Surrogate-model predictions

ML-r2SCAN+rVV10 run on Fd-3m SrPd2(111) on Fm-3m Li2Te(111) (remark: this method failed a lab check: work of separation) finished: ideal work of separation (W_sep) = 1 J/m2
ML-r2SCAN+rVV10 run on film of ScB₂(0001) on Ti₂GaC(0001) finished: ideal work of separation (W_sep) = 9 J/m2
ML-r2SCAN+rVV10 run on film of Ir(111) on Li₂Te(111) (remark: this method failed a lab check: work of separation) finished: ideal work of separation (W_sep) = 1.2 J/m2
ML-r2SCAN+rVV10 run on Pnma PdGe(011) on Fm-3m VN(100) finished: ideal work of separation (W_sep) = 1.4 J/m2
ML-r2SCAN+rVV10 run on film of ZrTe₃(001) on Ti₃Se₄(101̄0) finished: ideal work of separation (W_sep) = 1 J/m2
ML-r2SCAN+rVV10 run on film of LaCuO₃(112̄0) on NdAlO₃(101̄4) (remark: this method failed a lab check: work of separation) finished: ideal work of separation (W_sep) = 3 J/m2
ML-r2SCAN+rVV10 run on film of FeAl₃Si₂(110) on Ta₃B₂(110) finished: ideal work of separation (W_sep) = 4.1 J/m2
ML-r2SCAN+rVV10 run on I41/a CaWO4(101) on P3121 Se(10-10) finished: ideal work of separation (W_sep) = 0.4 J/m2
ML-r2SCAN+rVV10 run on P63/mmc AuSn(0001) on Fd-3m Si(111) (remark: this method failed a lab check: work of separation) finished: ideal work of separation (W_sep) = 2.4 J/m2
ML-r2SCAN+rVV10 run on P6/mmm YCu5(10-10) on Pmn21 Ag3AsS4(010) (remark: this method failed a lab check: work of separation) finished: ideal work of separation (W_sep) = 2.5 J/m2
ML-r2SCAN+rVV10 run on I4/mcm Hf2Si(211) on Fm-3m Cu(100) finished: ideal work of separation (W_sep) = 3.6 J/m2
ML-r2SCAN+rVV10 run on film of Ti₂AlN(0001) on Ba₂PbO₄(001) (remark: this method failed a lab check: work of separation) finished: ideal work of separation (W_sep) = 4.4 J/m2